## BaAgAs₃O₉ (P2₁2₁2₁, #19), Br_O
ML-HSE06 hybrid DFT results
remark: further charges may be stable
transition level above valence band (0/-1): 1.82 eV

## Ba₂Pd₃Sn₅ (Ibam, #72)
ML-r2SCAN meta-GGA results
formation energy: -0.71 eV/atom

## Tc3Ba on amorphous Al2O3
ML-r2SCAN meta-GGA results
remark: a learned potential made the glass; this method failed a lab check
effective work function: 3.29 eV

## CaLa₂PbWO₉ (R3, #146)
ML-r2SCAN meta-GGA results
mean electron effective mass: 1.66 m_e

## Bi₂MnCrO₆ (P1, #1)
ML-r²SCAN+U results
shear modulus: 57 GPa

## Fm-3m CaSe(100) on Pbca ZnSb(010)
ML-r²SCAN+rVV10 with HSE06 band edges results
valence offset (film less substrate): -1.33 eV

## 3C-Ag, dilute Mg impurity
ML-r2SCAN meta-GGA results
heat of solution from its element: -0.55 eV

## non-crystalline zirconium tantalum oxide (Ta/(Zr+Ta) = 0.18)
ML-r²SCAN with HSE06's shift results
remark: a learned potential made the glass; this method failed a lab check
predicted Tauc gap: 4.91 eV

## non-crystalline Ge–Te (95 at.% Ge and 5 at.% Te)
ML-r²SCAN+rVV10 results
remark: a learned potential made the glass
formation energy: 0.20 eV/atom

## amorphous Si65N24B8H3 at 2.424 g/cm³
ML-r2SCAN meta-GGA results
remark: a learned potential made the glass
static dielectric constant: 14.9

## Ac3SbP2 (Immm)
ML-r²SCAN+rVV10 results
formation energy: -1.64 eV/atom

## S₁₃H₁₄BrNO₄ (C2, #5)
ML-r²SCAN+rVV10 results
mean electron effective mass: 4.2 m_e

## Y₁₅BiO₁₆(O₂)₈ (Cm, #8)
ML-r2SCAN meta-GGA results
shear modulus: 60 GPa

## orthorhombic Ag₃PS₄(100)/orthorhombic SrZnO₂(101) interface
ML-r²SCAN+rVV10 with HSE06 band edges results
valence offset (film less substrate): 0.56 eV

## amorphous Si31Ga16Te34Se19
ML-r²SCAN+D3 results
remark: a learned potential made the glass
formation energy: -0.19 eV/atom

## HfIn₂Hg₂Ir₆Au₂ (C2/m, #12)
ML-r2SCAN meta-GGA results
shear modulus: 50 GPa